Surrogate-model predictions

We ran ML-HSE06 on a vacancy of O next to interstitial F in bixbyite In2O3 [Ia-3] (remark: shallow levels aren't counted) and found that its (2+/+) double donor level below the conduction band is 2.45 eV.

When a nearest-neighbor Zn_C–Li_i pair in 4H-SiC is calculated with ML-estimated HSE06, the binding energy E_b (positive if bound) for neutral pair from neutral constituents is 3.29 eV.

When Ca on Hf's site next to interstitial Na in monoclinic HfO2 [P21/c] is calculated with ML-estimated HSE06, the binding energy E_b (positive if bound) for Fermi level at the host's own trapped hole's level is 0.25 eV.

We ran ML-predicted HSE06 on a nearest-neighbor La_Al–Mo_Al pair in alpha-Al2O3 (remark: shallow levels aren't counted) and found that its (2+/+) double donor level above the valence band is 2.72 eV.

We ran ML-estimated HSE06 on a nearest-neighbor W_Zr–H_i pair in monoclinic ZrO2 [No. 14] and found that its binding energy E_b (positive if bound) for W_Zr′ + H_i′ + e⁻ → (W_Zr-H_i)′′′ is 0.11 eV.

We ran estimated HSE06 on Zr on Ga's site next to interstitial H in wurtzite GaN [P63mc] and found that its binding energy E_b (positive if bound) for Zr_Ga^• + H_i′ → (Zr_Ga-H_i)^× is 1.21 eV.

When a defect pair of a Sb substitutional and interstitial vanadium in c-Si is calculated with ML-predicted HSE06, the binding energy E_b (positive if bound) for Sb_Si^• + vanadium_i^× → (Sb_Si-vanadium_i)^• is 0.15 eV.

We ran ML-HSE06 on a nearest-neighbor V_Si–Cr_i pair in sinoite (Si2N2O) (remark: shallow levels aren't counted) and found that its (0/-) acceptor level above the valence band is 2.56 eV.

We ran surrogate r2SCAN on Ta migration by the interstitial mechanism in AlN [P63mc] (wurtzite, charge +1) and found that its migration barrier is 1.84 eV.

When a nearest-neighbor Ta_Si–Mn_i pair in β-Si3N4 [No. 176] is calculated with ML-estimated HSE06, the binding energy E_b (positive if bound) for Fermi energy at the valence band edge is -1.18 eV.

When a nearest-neighbor Ba_B–C_N pair in hexagonal BN is calculated with ML-predicted HSE06, the binding energy E_b (positive if bound) for Ba_B^• + C_N^× → (Ba_B-C_N)^• is 1.48 eV.

When a nearest-neighbor Ag_Si–Ga_O pair in low quartz (SiO2) is calculated with estimated HSE06 (remark: shallow levels aren't counted), the (3+/2+) triple donor level below the conduction band is 6.71 eV.

When a nearest-neighbor C_Zr–Ta_Hf pair in HfZrO4 [No. 7] (an ordered alloy) is calculated with surrogate HSE06, the binding energy E_b (positive if bound) for C_Zr′′ + Ta_Hf^• → (C_Zr-Ta_Hf)′ is 0.84 eV.

We ran ML-r2SCAN on Cr_i diffusion in ZnO [No. 186] (wurtzite, q = +2) and found that its migration barrier is 0.97 eV.

When a vacancy of Ga next to interstitial Na in β-Ga2O3 [C2/m] is calculated with surrogate HSE06, the binding energy E_b (positive if bound) for V_Ga′′′ + Na_i^• → (V_Ga-Na_i)′′ is 2.72 eV.